Machine-learning estimates, not calculations

* WS2 (tungsten(IV) sulfide) (P6_3/mmc, hexagonal), interstitial bromine diffusion, bulk 2H, -1 charge state: ML-estimated HSE migration barrier 1.06 eV